Rough figures, taken from calculations and perturbed at random.

Turning to a crystalline W3Y gate on a-ZrO2, interfacial oxygen 4.5 nm⁻² (remark: a learned potential made the glass; doubtful), the approximate r2SCAN with HSE06 band edges hole injection barrier amounts to 3.96 eV.
In this work, the hole injection barrier for a zirconium silicon selenide (001)/tin dioxide (100) stack (remark: this method failed a lab check: a barrier's change between two metals on one substrate) at the approximate r2SCAN+rVV10 with HSE06 band edges level is 3.27 eV.
For reference, the approximate r2SCAN with HSE06 band edges hole injection barrier for crystalline Ta3TiN4 on amorphous HfO2 with 7 O/nm² between them (remark: a learned potential made the glass; doubtful) is about 3.16 eV.
We consider a scandium monogermanide/aluminum nitride (10-10) Schottky junction (remark: this method failed its lab check), for which the approximate r2SCAN with HSE06 band edges hole injection barrier is about 3.50 eV.
For GdSi on Si(110), with segregated P (remark: this method failed its lab check; 4f levels left out), the hole injection barrier expected from approximate r2SCAN with HSE06 band edges is about 0.28 eV.
In approximate r2SCAN+rVV10 with HSE06 band edges, the hole injection barrier associated with a hexagonal niobium nitride (10-10)/4H silicon carbide (10-10) stack (remark: this method failed a lab check: a barrier's change between two metals on one substrate) is 1.90 eV.
With exchange and correlation described by approximate r2SCAN+rVV10 with HSE06 band edges, the hole injection barrier for Fm-3m Ir(100) on Pnma SrHfO3(101) (remark: this method failed a lab check: a barrier's change between two metals on one substrate) is about 2.6 eV.
